A fitted model's guesses for real and hypothetical materials:

SrBiFeSnO6 [Pna21] was studied in ML-r2SCAN+U and HSE06, where its largest shear piezoelectric strain coefficient equals 11.9 pC/N.

Within ML-r2SCAN, H2Sn2O3 [I213] is found to have a largest shear piezoelectric strain coefficient of 7.3 pC/N.